Machine-learning estimates, not calculations

{"compound": "AlAs", "space_group": "F-43m", "system": "C migration by the vacancy mechanism, zinc-blende, on As's site, paired with a vacancy of As, charge -2", "method": "ML-predicted r2SCAN", "energy barrier for diffusion (excluding formation) [eV]": 2.59}
{"compound": "SiC", "system": "Co(Si) diffusing via V(Si) [0], 4H", "method": "ML-estimated HSE06", "migration energy [eV]": 4.43}
{"compound": "MgO", "space_group": "Fm-3m", "system": "Mn migration by the vacancy mechanism, rock-salt, on Mg's site, paired with a vacancy of Mg, charge -1", "method": "surrogate r2SCAN", "diffusion barrier [eV]": 2.3}
{"compound": "GaP", "space_group": "F-43m", "system": "Zr migration by the interstitial mechanism, zinc-blende, charge +1", "method": "ML-r2SCAN", "kinetic barrier to long-range diffusion [eV]": 2}
{"compound": "rutile TiO2", "system": "Ca_Ti–V_Ti complex carrying total charge -6", "method": "ML-estimated r2SCAN", "energy barrier for diffusion (excluding formation) [eV]": 1.9}
{"compound": "TaN", "space_group": "P-6m2", "system": "vacancy-mediated As_Ta (V_Ta partner), WC-type", "method": "ML-predicted r2SCAN", "migration barrier [eV]": 3.07}
{"compound": "ZnS", "space_group": "F-43m", "system": "vanadium migration by the interstitial mechanism, zinc-blende, charge +1", "method": "ML-DFT-HSE06", "migration barrier [eV]": 1.07}
{"compound": "bixbyite In2O3", "system": "Si_i in the +2 charge state", "method": "ML-HSE06", "migration barrier [eV]": 1.67}